ML estimates for materials that may not exist:

Task: estimate the ML-r²SCAN result for AlHf$_2$Si (Amm2) (remark: probably metallic, and in good metals electrons carry most of the heat).
Answer: minimum lattice thermal conductivity κ$_{min}$ 0.9 W/(m K)

Q: What does ML-r²SCAN give for Zn5In5Ag2Pd8 (Pmm2) (remark: probably metallic, and in good metals electrons carry most of the heat)?
A: The minimum lattice thermal conductivity κ$_{min}$ is 0.66 W/(m K).

Task: estimate the ML-r²SCAN result for Ti6CoNi (I4/mmm) (remark: probably metallic, and in good metals electrons carry most of the heat).
Answer: minimum lattice thermal conductivity κ$_{min}$ 1.2 W/(m K)

Task: estimate the ML-r²SCAN+rVV10 result for Ba$_5$Te$_2$As$_2$SO$_5$ (Pmn2$_1$).
Answer: minimum lattice thermal conductivity κ$_{min}$ 0.45 W/(m K)

Task: estimate the ML-r²SCAN result for CoZnSr$_2$O$_2$Se$_2$ (P3m1).
Answer: minimum lattice thermal conductivity κ$_{min}$ 0.71 W/(m K)

Task: estimate the ML-r²SCAN result for IrRhNiTi$_3$Ge$_3$ (P-6) (remark: probably metallic, and in good metals electrons carry most of the heat).
Answer: minimum lattice thermal conductivity κ$_{min}$ 1.1 W/(m K)

Q: What does ML-r²SCAN give for NbRh$_2$Ba$_3$O$_9$ (P-3m1) (remark: probably metallic, and in good metals electrons carry most of the heat)?
A: The minimum lattice thermal conductivity κ$_{min}$ is 1.3 W/(m K).

Task: estimate the ML-r²SCAN result for Nb4AlC3 (P63/mmc) (remark: probably metallic, and in good metals electrons carry most of the heat).
Answer: minimum lattice thermal conductivity κ$_{min}$ 1.7 W/(m K)

Q: What does ML-r²SCAN give for Ga3AlP4 (R-3)?
A: The minimum lattice thermal conductivity κ$_{min}$ is 1.1 W/(m K).

Q: What does ML-r²SCAN give for Tl$_2$O$_3$ (dithallium trioxide) (Fdd2) (remark: probably metallic, and in good metals electrons carry most of the heat)?
A: The minimum lattice thermal conductivity κ$_{min}$ is 0.71 W/(m K).

Task: estimate the ML-r²SCAN+U result for GaZnNO$_4$ (C2/m).
Answer: minimum lattice thermal conductivity κ$_{min}$ 1.3 W/(m K)

Task: estimate the ML-r²SCAN result for Sn$_2$Ir$_2$Ba (Pm-3) (remark: probably metallic, and in good metals electrons carry most of the heat).
Answer: minimum lattice thermal conductivity κ$_{min}$ 0.48 W/(m K)

Q: What does ML-r²SCAN give for Ag$_2$GaLa$_8$ (C2/m) (remark: probably metallic, and in good metals electrons carry most of the heat)?
A: The minimum lattice thermal conductivity κ$_{min}$ is 0.31 W/(m K).

Task: estimate the ML-r²SCAN+rVV10 result for PdSb$_3$Se$_6$ (P2$_1$/m) (remark: probably metallic, and in good metals electrons carry most of the heat).
Answer: minimum lattice thermal conductivity κ$_{min}$ 0.35 W/(m K)

Task: estimate the ML-r²SCAN result for Sr2CuRh3 (R-3m) (remark: probably metallic, and in good metals electrons carry most of the heat).
Answer: minimum lattice thermal conductivity κ$_{min}$ 0.69 W/(m K)

Task: estimate the ML-r²SCAN+rVV10 result for C6H5CuF4O2Se (P21/c).
Answer: minimum lattice thermal conductivity κ$_{min}$ 0.71 W/(m K)